## H solute in Al at 550 K
ML-DFT (r2SCAN) results
Gibbs free energy of grain boundary segregation: -0.20 eV